At the ML-r²SCAN+rVV10 with HSE06 band edges level, a Ba atom occupying a K lattice site in cubic CsK2Sb (growth conditions giving the lowest defect formation energy) (remark: further charges may be stable) shows a formation energy with Fermi level at valence band top (charge 0) of 1.0 eV.
At the ML-r²SCAN+rVV10 with HSE06 band edges level, an In atom occupying a Zn lattice site in Sr2ZnBiP in #11 (growth conditions giving the lowest defect formation energy) (remark: further charges may be stable) shows a formation energy with Fermi level at valence band top (charge 0) of 0.9 eV.
According to ML-r²SCAN with HSE06 band edges, a Te vacancy in Ta2Te3Se8 in #55 (growth conditions giving the lowest defect formation energy) (remark: further charges may be stable) has a formation energy with Fermi level at valence band top (charge 0) of 0.7 eV.
At the ML-r²SCAN+rVV10 with HSE06 band edges level, Al on Mg's site in MgCd3Te4 in P-43m (in the growth that favours it most) (remark: further charges may be stable) shows a formation energy with Fermi level at valence band top (charge 0) of 0.9 eV.
At the ML-r²SCAN+rVV10 with HSE06 band edges level, an interstitial Li atom in BiI3 in #162 (growth conditions giving the lowest defect formation energy) (remark: further charges may be stable) shows a formation energy with Fermi level at valence band top (charge 0) of 1.1 eV.
At the ML-r²SCAN with HSE06 band edges level, a Sn vacancy in Zr3Sn7O20 in #65 (growth conditions giving the lowest defect formation energy) (remark: further charges may be stable) shows a formation energy with Fermi level at valence band top (charge 0) of 7.9 eV.
At the ML-r²SCAN+rVV10 with HSE06 band edges level, a C atom occupying a Sb lattice site in HgGa4Sb4Te in #160 (growth conditions giving the lowest defect formation energy) (remark: further charges may be stable) shows a formation energy with Fermi level at valence band top (charge 0) of 2.9 eV.
According to ML-r²SCAN with HSE06 band edges, a Br atom occupying a S lattice site in PdS in #84 (growth conditions giving the lowest defect formation energy) (remark: further charges may be stable) has a formation energy with Fermi level at valence band top (charge 0) of 1.0 eV.
According to ML-r²SCAN+rVV10 with HSE06 band edges, a S-on-Se antisite defect in Cd5SeS4 in #160 (growth conditions giving the lowest defect formation energy) (remark: further charges may be stable) has a formation energy with Fermi level at valence band top (charge 0) of -0.1 eV.
At the ML-r²SCAN with HSE06 band edges level, a Mg-on-Ba antisite defect in BaMg2N2 in #164 (growth conditions giving the lowest defect formation energy) (remark: further charges may be stable) shows a formation energy with Fermi level at valence band top (charge 0) of 1.4 eV.
At the ML-r²SCAN with HSE06 band edges level, the O self-interstitial in CaZn2(PO4)2 in #14 (growth conditions giving the lowest defect formation energy) (remark: further charges may be stable) shows a formation energy with Fermi level at valence band top (charge 0) of 2.9 eV.
According to ML-r²SCAN with HSE06 band edges, a Se atom occupying an As lattice site in Ba2CoAs2 in #72 (growth conditions giving the lowest defect formation energy) (remark: further charges may be stable) has a formation energy with Fermi level at valence band top (charge 0) of 1.2 eV.
At the ML-r²SCAN with HSE06 band edges level, an Al atom occupying a Sn lattice site in ZnIn2SnP4 in #121 (growth conditions giving the lowest defect formation energy) (remark: further charges may be stable) shows a formation energy with Fermi level at valence band top (charge 0) of 0.9 eV.
At the ML-r²SCAN with HSE06 band edges level, a Ni atom occupying a Zn lattice site in ZnAl2SiP4 in #121 (growth conditions giving the lowest defect formation energy) (remark: further charges may be stable) shows a formation energy with Fermi level at valence band top (charge 0) of 1.0 eV.
At the ML-r²SCAN with HSE06 band edges level, Sn on Sb's site in TaRuSb in F-43m (in the growth that favours it most) (remark: further charges may be stable) shows a formation energy with Fermi level at valence band top (charge 0) of 0.9 eV.
According to ML-r²SCAN+rVV10 with HSE06 band edges, a Mg atom occupying a Cu lattice site in Cu3Ga3Te4Se2 in #5 (growth conditions giving the lowest defect formation energy) (remark: further charges may be stable) has a formation energy with Fermi level at valence band top (charge 0) of 1.4 eV.
According to ML-r²SCAN with HSE06 band edges, Mg on Cu's site in HoCuS2 in Pnma (in the growth that favours it most) (remark: further charges may be stable) has a formation energy with Fermi level at valence band top (charge 0) of 2.4 eV.
At the ML-r²SCAN+rVV10 with HSE06 band edges level, a Te-on-Se antisite defect in Ag2CdGeTe3Se in #8 (growth conditions giving the lowest defect formation energy) (remark: further charges may be stable) shows a formation energy with Fermi level at valence band top (charge 0) of 0.0 eV.
According to ML-r²SCAN with HSE06 band edges, a vanadium atom occupying a Cd lattice site in wurtz-stannite AgCd2GaS4 (growth conditions giving the lowest defect formation energy) (remark: further charges may be stable) has a formation energy with Fermi level at valence band top (charge 0) of 1.3 eV.
At the ML-r²SCAN with HSE06 band edges level, a F atom occupying an O lattice site in Ca2BiVO6 in #36 (growth conditions giving the lowest defect formation energy) (remark: further charges may be stable) shows a formation energy with Fermi level at valence band top (charge 0) of 1.3 eV.
At the ML-r²SCAN with HSE06 band edges level, a Mn atom occupying a Ga lattice site in Ga2Se3 in #9 (growth conditions giving the lowest defect formation energy) (remark: further charges may be stable) shows a formation energy with Fermi level at valence band top (charge 0) of 0.6 eV.
According to ML-r²SCAN with HSE06 band edges, a vanadium-on-Cr antisite defect in Li2CrVO4 in #10 (growth conditions giving the lowest defect formation energy) (remark: further charges may be stable) has a formation energy with Fermi level at valence band top (charge 0) of 0.5 eV.
At the ML-r²SCAN+rVV10 with HSE06 band edges level, an interstitial H atom in In2GeSe in #122 (growth conditions giving the lowest defect formation energy) (remark: further charges may be stable) shows a formation energy with Fermi level at valence band top (charge 0) of 1.2 eV.
According to ML-r²SCAN with HSE06 band edges, B on Zn's site in ZnBAsSe in R3m (in the growth that favours it most) (remark: further charges may be stable) has a formation energy with Fermi level at valence band top (charge 0) of 2.3 eV.
At the ML-r²SCAN with HSE06 band edges level, a S vacancy in AgAl3As2S2 in #115 (growth conditions giving the lowest defect formation energy) (remark: further charges may be stable) shows a formation energy with Fermi level at valence band top (charge 0) of 1.8 eV.
According to ML-r²SCAN with HSE06 band edges, a Pb atom occupying an As lattice site in Ba4TiAs4 in #218 (growth conditions giving the lowest defect formation energy) (remark: further charges may be stable) has a formation energy with Fermi level at valence band top (charge 0) of 1.1 eV.
At the ML-r²SCAN+rVV10 with HSE06 band edges level, a Mg atom occupying a Zn lattice site in Hg7ZnTe8 in #216 (growth conditions giving the lowest defect formation energy) (remark: further charges may be stable) shows a formation energy with Fermi level at valence band top (charge 0) of -0.1 eV.
According to ML-r²SCAN+rVV10 with HSE06 band edges, an Al vacancy in Mg2Al9In3As20 in #215 (growth conditions giving the lowest defect formation energy) (remark: further charges may be stable) has a formation energy with Fermi level at valence band top (charge 0) of 2.5 eV.
According to ML-r²SCAN with HSE06 band edges, a Fe atom occupying a Mg lattice site in Mg5Se4S in #71 (growth conditions giving the lowest defect formation energy) (remark: further charges may be stable) has a formation energy with Fermi level at valence band top (charge 0) of 0.5 eV.
According to ML-r²SCAN+rVV10 with HSE06 band edges, a Sc atom occupying a Hg lattice site in HgCd3Se4 in #31 (growth conditions giving the lowest defect formation energy) (remark: further charges may be stable) has a formation energy with Fermi level at valence band top (charge 0) of 0.9 eV.
According to ML-r²SCAN with HSE06 band edges, a F atom occupying a S lattice site in Ag2CaSnS4 in #82 (growth conditions giving the lowest defect formation energy) (remark: further charges may be stable) has a formation energy with Fermi level at valence band top (charge 0) of 1.8 eV.
At the ML-r²SCAN with HSE06 band edges level, a Li atom occupying a Be lattice site in ZnBeSe2 in #122 (growth conditions giving the lowest defect formation energy) (remark: further charges may be stable) shows a formation energy with Fermi level at valence band top (charge 0) of 1.2 eV.